Estimated by a model fitted to DFT

| compound | functional | remark | result |
|---|---|---|---|
| Fd-3m ScNi2(100) on Pm-3n Nb3Pt(100) | surrogate r²SCAN+rVV10 | - | work of interfacial separation 4.19 J/m^2 |
| Al3Sc(111) on Ta-ended TaN(10−12) (tungsten carbide structure) | surrogate r²SCAN+rVV10 | this method has passed no lab check, and failed one on pairs that react | work of separation (WoS) 3.1 J/m^2 |
| PdGe(011) deposited on NaBr(110) | surrogate r²SCAN+rVV10 | this method failed a lab check: work of separation | work of interfacial separation 0.37 J/m^2 |
| NiSi(111) deposited on RuAl(100) | surrogate r²SCAN+rVV10 | - | work of interfacial separation 6.11 J/m^2 |
| Sr<sub>3</sub>BiN(110) deposited on rhombohedral GeTe(11-20) | surrogate r²SCAN+rVV10 | - | work of interfacial separation 0.98 J/m^2 |
| TaNi<sub>2</sub>(001) deposited on Ba<sub>2</sub>Bi<sub>2</sub>O<sub>5</sub>(100) | surrogate r²SCAN+rVV10 | this method failed a lab check: work of separation | work of interfacial separation 1.45 J/m^2 |
| YbHg(100) deposited on SrO<sub>2</sub>(001) | surrogate r²SCAN+rVV10 | this method failed a lab check: work of separation | work of interfacial separation 7.38 J/m^2 |
| CoGa<sub>3</sub>(100) deposited on TiTc(110) | surrogate r²SCAN+rVV10 | - | work of interfacial separation 3.7 J/m^2 |
| Au(100) deposited on hexagonal CdS(0001)B | surrogate r²SCAN+rVV10 | this method failed a lab check: work of separation | work of interfacial separation 1.01 J/m^2 |
| LaBi(100) deposited on PdCu<sub>3</sub>(100) | surrogate r²SCAN+rVV10 | - | work of interfacial separation 1.96 J/m^2 |
| Pnma SrRuO3(010) on Pm-3m PrHg(110) | surrogate r²SCAN+rVV10 | - | work of interfacial separation 4.04 J/m^2 |
| ScGe<sub>2</sub>(021) deposited on Nb<sub>3</sub>B<sub>4</sub>(001) | surrogate r²SCAN+rVV10 | - | work of interfacial separation 3.71 J/m^2 |
| LaYO<sub>3</sub>(001) deposited on cubic GeTe(100) | surrogate r²SCAN+rVV10 | - | work of interfacial separation 1.04 J/m^2 |
| Cr(110) on Mo2N(101) (anti-anatase structure) | surrogate r²SCAN+rVV10 | this method has passed no lab check, and failed one on pairs that react | work of separation (WoS) 4.6 J/m^2 |
| NbGe<sub>2</sub>(0001) deposited on Bi<sub>2</sub>Te<sub>2</sub>S(0001) | surrogate r²SCAN+rVV10 | this method failed a lab check: work of separation | work of interfacial separation 0.85 J/m^2 |
| Li(110) deposited on LaN(100) | surrogate r²SCAN+rVV10 | this method failed a lab check: work of separation | work of interfacial separation 0.88 J/m^2 |
| HoHg(110) deposited on CuBSe<sub>2</sub>(103) | surrogate r²SCAN+rVV10 | this method failed a lab check: work of separation | work of interfacial separation 1.98 J/m^2 |
| ZrRh<sub>3</sub>(111) deposited on SrZnO<sub>2</sub>(001) | surrogate r²SCAN+rVV10 | this method failed a lab check: work of separation | work of interfacial separation 2.14 J/m^2 |
| NiAs(10-10) deposited on Ru(10-10) | surrogate r²SCAN+rVV10 | - | work of interfacial separation 3.26 J/m^2 |
| Ag(111) deposited on Ca<sub>2</sub>ZnN<sub>2</sub>(001) | surrogate r²SCAN+rVV10 | this method failed a lab check: work of separation | work of interfacial separation 0.89 J/m^2 |
| P-4m2 InGaAs2(001) [zincblende (100)] on P-4m2 Ga2AsP(100) [zincblende (110)] | surrogate r²SCAN+rVV10 | - | work of interfacial separation 0.91 J/m^2 |
| NbIr(110) deposited on Ti<sub>2</sub>N(110) | surrogate r²SCAN+rVV10 | - | work of interfacial separation 4.69 J/m^2 |
| ScSb(100) deposited on InAs(100) | surrogate r²SCAN+rVV10 | this method failed a lab check: work of separation | work of interfacial separation 1.23 J/m^2 |
| fcc Co(110) deposited on Ca<sub>2</sub>Ge(011) | surrogate r²SCAN+rVV10 | this method failed a lab check: work of separation | work of interfacial separation 2.11 J/m^2 |
| Fm-3m GeTe(110) on I4/mmm Ba2SnO4(001) | surrogate r²SCAN+rVV10 | - | work of interfacial separation 0.56 J/m^2 |
| Re(0001) in contact with LaOCl(001) (matlockite structure) | surrogate r²SCAN+rVV10 | this method failed a lab check: a work of adhesion's change between two substrates | work of separation (WoS) 0.62 J/m^2 |
| LaSe(100) deposited on BaAgP(10-10) | surrogate r²SCAN+rVV10 | this method failed a lab check: work of separation | work of interfacial separation 0.85 J/m^2 |
| BaMg<sub>2</sub>Bi<sub>2</sub>(10-11) deposited on KAs(001) | surrogate r²SCAN+rVV10 | - | work of interfacial separation 0.39 J/m^2 |
| Pb(001) on LaOCl(001) (matlockite structure) | surrogate r²SCAN+rVV10 | this method failed a lab check: a work of adhesion's change between two substrates | work of separation (WoS) 0.28 J/m^2 |
| BeO(0001)A deposited on CdAs<sub>2</sub>(100) | surrogate r²SCAN+rVV10 | - | work of interfacial separation 0.73 J/m^2 |
| I41md TaAs(001) on I41/amd HfSiO4(101) | surrogate r²SCAN+rVV10 | this method failed a lab check: work of separation | work of interfacial separation 1.77 J/m^2 |
| trigonal GeO<sub>2</sub>(10-10) deposited on NiPS<sub>3</sub>(001) | surrogate r²SCAN+rVV10 | - | work of interfacial separation 0.63 J/m^2 |